Values estimated by a neural network for materials that may not exist.

Compound  Space group  System  Theory  Remark  Result
CaPt5Al7  Pmmn  -  ML-r2SCAN  -  plasma frequency 4.1 eV
monolayer hafnium disulfide in contact with titanium (0001)  -  -  ML-r2SCAN+rVV10 with HSE06 band edges  this method failed a lab check  electron barrier 0.6 eV
Cs2IrOCl5  Cmcm  -  ML-r2SCAN+rVV10  -  mean lattice thermal conductivity with one isotope of each element at 300 K by the Boltzmann equation in r2SCAN 0.5 W/(m K)
Li2PtIn  No. 216  -  ML-r2SCAN  -  resistivity at 300 K 9 μΩ cm
C9H6OS  Pc  H migration by the vacancy mechanism, charge: 2, path: the easiest  ML-r2SCAN on a learned potential's paths  -  migration barrier 0.7 eV
junction between BaZr0.75Sn0.25O3 and lanthanum lutetium oxide, coherently strained to (001)-oriented YInO3  -  -  an ML model of a dielectric-dependent hybrid + spin-orbit coupling  this method failed a lab check  hole barrier from the first layer into the second -1.0 eV
Hg4Ta2O9  No. 14  Vac_O  ML-r2SCAN with HSE06 band edges  further charges may be stable  transition level above valence band (+1/0) 2.0 eV
BaRhAg2  No. 63  -  ML-r2SCAN  -  bulk modulus 58 GPa